Estimated by a model fitted to DFT

* dimolybdenum boride (211) grown on SrTl(100): ML-r²SCAN+rVV10 work of interfacial separation 2.33 J/m^2
* Pm-3m Ni3Si(100) on I41/a BaWO4(001): ML-r²SCAN+rVV10 (remark: this method failed a lab check: work of separation) work of interfacial separation 1.08 J/m^2
* 6H silicon carbide (0001)A grown on SrBiO3(011): ML-r²SCAN+rVV10 work of interfacial separation 4.55 J/m^2
* trititanium aluminide (10-10) grown on strontium sulfide (100): ML-r²SCAN+rVV10 (remark: this method failed a lab check: work of separation) work of interfacial separation 1.11 J/m^2
* I4/mmm NbGa3(001) on Pm-3n Nb3Ge(100): ML-r²SCAN+rVV10 work of interfacial separation 3.59 J/m^2
* P6422 TaSi2(0001) on P63/mmc Nb2AlC(0001): ML-r²SCAN+rVV10 work of interfacial separation 5.25 J/m^2
* terbium oxytelluride (102) grown on Ba3GeO(010): ML-r²SCAN+rVV10 work of interfacial separation 1.04 J/m^2
* triiron silicide (100) grown on strontium stannate (001): ML-r²SCAN+rVV10 (remark: this method failed a lab check: work of separation) work of interfacial separation 2.84 J/m^2
* ZrPtGe(101) grown on iron(100): ML-r²SCAN+rVV10 work of interfacial separation 3.83 J/m^2
* zirconium monosilicide (001) grown on silver selenate (001): ML-r²SCAN+rVV10 (remark: this method failed a lab check: work of separation) work of interfacial separation 3.65 J/m^2
* Pm-3m Cu3Au(111) on Pm-3m ErMg(111): ML-r²SCAN+rVV10 work of interfacial separation 2.94 J/m^2
* Ta5B6(010) grown on hafnium monosilicide (001): ML-r²SCAN+rVV10 work of interfacial separation 3.75 J/m^2
* Na(110) on KBr(001) (rock salt structure): ML-r²SCAN+rVV10 (remark: this method failed a lab check: a work of adhesion's change between two substrates) work of separation (WoS) 0.16 J/m^2
* P6222 NbGe2(0001) on P63/mmc Mg(0001): ML-r²SCAN+rVV10 work of interfacial separation 1.92 J/m^2
* Fm-3m HfN(100) on F-43m Li2AgSb(100): ML-r²SCAN+rVV10 (remark: this method failed a lab check: work of separation) work of interfacial separation 1.55 J/m^2
* potassium(110) grown on gold(100): ML-r²SCAN+rVV10 work of interfacial separation 1.34 J/m^2
* vanadium(110) grown on KTbS2(10-11): ML-r²SCAN+rVV10 (remark: this method failed a lab check: work of separation) work of interfacial separation 1.7 J/m^2
* Ni3Sn4(001) grown on Mg3NF3(100): ML-r²SCAN+rVV10 (remark: this method failed a lab check: work of separation) work of interfacial separation 1 J/m^2
* erbium(10-10) grown on La3TaO7(100): ML-r²SCAN+rVV10 (remark: this method failed a lab check: work of separation) work of interfacial separation 1.88 J/m^2
* Cmcm BaPd(010) on R-3m Bi2Te3(0001): ML-r²SCAN+rVV10 (remark: this method failed a lab check: work of separation) work of interfacial separation 1.01 J/m^2
* hexagonal molybdenum disulfide (0001) grown on indium germanate (110): ML-r²SCAN+rVV10 work of interfacial separation 0.34 J/m^2
* divanadium carbide (010) grown on SrGeTeO6(0001): ML-r²SCAN+rVV10 (remark: this method failed a lab check: work of separation) work of interfacial separation 1.16 J/m^2
* LuMg(100) grown on zinc metasilicate (110): ML-r²SCAN+rVV10 (remark: this method failed a lab check: work of separation) work of interfacial separation 3.01 J/m^2
* Sc(0001) on B-ended Mo2B(001) (CuAl2 structure): ML-r²SCAN+rVV10 (remark: this method has passed no lab check, and failed one on pairs that react) work of separation (WoS) 4.2 J/m^2
* P6/mmm YCu5(0001) on F-43m CdSe(100): ML-r²SCAN+rVV10 (remark: this method failed a lab check: work of separation) work of interfacial separation 1.99 J/m^2
* TbHg(111) grown on Co2FeAl(111): ML-r²SCAN+rVV10 work of interfacial separation 3.43 J/m^2
* ditantalum nitride (0001) grown on molybdenum disilicide (110): ML-r²SCAN+rVV10 work of interfacial separation 5.16 J/m^2
* chromium(110)–B-ended tantalum diboride (0001) (aluminium diboride structure) interface: ML-r²SCAN+rVV10 (remark: this method has passed no lab check, and failed one on pairs that react) work of separation (WoS) 4.65 J/m^2
* P6422 TaSi2(0001) on P4/nmm NdSF(001): ML-r²SCAN+rVV10 (remark: this method failed a lab check: work of separation) work of interfacial separation 1.45 J/m^2
* MgPd(100) grown on niobium monoxide (100): ML-r²SCAN+rVV10 work of interfacial separation 3.28 J/m^2
* P6/mmm TiB2(10-11) on P63/mmc Mo2GaC(0001): ML-r²SCAN+rVV10 work of interfacial separation 4.95 J/m^2
* Pm-3m FeCo(110) on Pm-3n Nb3Ge(100): ML-r²SCAN+rVV10 work of interfacial separation 4.15 J/m^2